Estimated by a model fitted to DFT

Within estimated HSE06, the As-Be pair (As(O)–Be(Hf)) in o-hafnium oxide in Pca21, orthorhombic is found to have a binding energy Eb for EF at midgap (positive = bound) of 1 eV.